| crystal | method | remark | work of separation (WoS) [J m-2] |
|---|---|---|---|
| cubic Fe3O4(100)/cubic SrCl2(111) | ML-r2SCAN+rVV10 | this method failed a lab check | 0.7 |
| rhombohedral CuAlO2(01-12)/tetragonal Cu2CdSnTe4(001) | ML-r2SCAN+rVV10 | this method failed a lab check | 0.5 |
| P-3m1 BaMg2Sb2(10-11) on I4/mcm TlInSe2(110) | ML-r2SCAN+rVV10 | this method failed a lab check | 0.4 |
| tetragonal TaMoN(001)/cubic InP(111)B | ML-r2SCAN+rVV10 | this method failed a lab check | 1.5 |
| cubic Al(111)/cubic SrHg(111) | ML-r2SCAN+rVV10 | this method failed a lab check | 1.4 |
| tetragonal LiOH(001)/cubic Na2Se(110) | ML-r2SCAN+rVV10 | this method failed a lab check | 0.4 |
| W(110) (Im-3m)/hexagonal Os(10-11), lattice match 3 | ML-r2SCAN+rVV10 | this method failed a lab check | 6.8 |
| R-3c AlF3(0001) on P4/nmm LaCuOSe(101) | ML-r2SCAN+rVV10 | this method failed a lab check | 1.1 |
| cubic Co2MnSi(110)/trigonal Te(10-10) | ML-r2SCAN+rVV10 | this method failed a lab check | 1.9 |
| Fm-3m BaTe(100) on I-4 BAsO4(100) | ML-r2SCAN+rVV10 | this method failed a lab check | 0.4 |
| cubic Pt(100)/orthorhombic MgGeN2(100) | ML-r2SCAN+rVV10 | this method failed a lab check | 2.9 |
| R-3m LiCoO2(10-14) on R-3m B6P(01-12) | ML-r2SCAN+rVV10 | this method failed a lab check | 2.4 |